Q: What does ML-r2SCAN give for a-ZrO$_2$ with a Co$_3$Cr overlayer (remark: a learned potential made the glass; this method failed a lab check)?
A: The effective gate work function φ$_m$,eff is 4.3 eV.

Task: estimate the ML-r2SCAN result for a-ZrO$_2$ with a largely disordered Ag$_3$Ru overlayer (remark: a learned potential made the glass; this method failed a lab check).
Answer: effective gate work function φ$_m$,eff 4.3 eV

Task: estimate the ML-r2SCAN result for a-HfO$_2$ with a Fe$_3$Cd overlayer (remark: a learned potential made the glass; this method failed a lab check).
Answer: effective gate work function φ$_m$,eff 3.9 eV

Task: estimate the ML-r2SCAN result for SrZr on amorphous HfO2 (remark: a learned potential made the glass; this method failed a lab check).
Answer: effective gate work function φ$_m$,eff 3.2 eV

Task: estimate the ML-r2SCAN result for a-SiO$_2$ with a Re overlayer (remark: a learned potential made the glass; this method failed a lab check).
Answer: effective gate work function φ$_m$,eff 4.3 eV

Q: What does ML-r2SCAN give for a-HfO$_2$ with a Bi$_3$Fe overlayer, with 4.5 interfacial O atoms per nm² (remark: a learned potential made the glass; this method failed a lab check)?
A: The effective gate work function φ$_m$,eff is 4.9 eV.

Task: estimate the ML-r2SCAN result for a-HfSiO$_4$ with a crystalline Zr overlayer (remark: a learned potential made the glass; this method failed a lab check).
Answer: effective gate work function φ$_m$,eff 3.9 eV

Q: What does ML-r2SCAN give for a-HfO$_2$ with a crystalline Nb$_3$Re overlayer (remark: a learned potential made the glass; this method failed a lab check)?
A: The effective gate work function φ$_m$,eff is 3.9 eV.